Surrogate-model predictions

## Cmcm LaRh(111) on Pm-3m BaMoO3(100)
ML-r2SCAN+rVV10 results
work of separation: 2.7 J/m²

## YbIn (100) on a SrCN₂ (01-12) substrate
ML-r2SCAN+rVV10 results
remark: this method failed a lab check: work of separation
work of separation: 0.8 J/m²